{"compound": "Ti3Rh5/AlGaAs2(110) stack", "method": "ML-r2SCAN", "interfacial energy [J/m²]": 0.76}
{"compound": "Nb2AlC/Si(111) stack, with Se segregated at the interface", "method": "ML-r2SCAN", "interfacial energy [J/m²]": 0.27}
{"compound": "OsO2/AlN(10-10) stack", "method": "ML-r2SCAN", "interfacial energy [J/m²]": -1.03}
{"compound": "NbAu2/Si(001) stack, with Zn segregated at the interface", "method": "ML-r2SCAN", "interfacial energy [J/m²]": 0.93}
{"compound": "TaIr3/InGaP2(001) stack", "method": "ML-r2SCAN", "interfacial energy [J/m²]": 0.89}
{"compound": "V3Rh/In2AsP(110) stack", "method": "ML-r2SCAN", "interfacial energy [J/m²]": 0.74}
{"compound": "Ta5Si3 on ZnTe(001)", "method": "ML-r2SCAN", "interfacial energy [J/m²]": 1.51}
{"compound": "Rh2Si on BP(110)", "method": "ML-r2SCAN", "interfacial energy [J/m²]": 1.55}
{"compound": "LaPt2/SiGe(110) stack", "method": "ML-r2SCAN", "interfacial energy [J/m²]": 0.08}
{"compound": "Rh2P/AlSb(001) stack", "method": "ML-r2SCAN", "interfacial energy [J/m²]": 0.43}
{"compound": "Nb3Ge/ZnS(001) stack", "method": "ML-r2SCAN", "interfacial energy [J/m²]": 0.39}
{"compound": "AuAl2/β-Ga2O3(-201) stack", "method": "ML-r2SCAN", "interfacial energy [J/m²]": -2.48}
{"compound": "PdGe/AlGaSb2(110) stack", "method": "ML-r2SCAN", "interfacial energy [J/m²]": 0.41}
{"compound": "PtTe/6H-SiC(000-1) stack", "method": "ML-r2SCAN", "interfacial energy [J/m²]": 0.72}
{"compound": "Ni3B/SiGe(110) stack", "method": "ML-r2SCAN", "interfacial energy [J/m²]": 0.31}
{"compound": "Pt3Si/diamond(001) stack", "method": "ML-r2SCAN", "interfacial energy [J/m²]": 3.83}